Surrogate-model predictions

At the surrogate HSE06 level, the nearest-neighbour pair of an empty O lattice site and a single Sn atom replacing Hf in HfO2 (Pca21) shows a binding energy (positive if they attract) (between neutral defects) of 1.54 eV.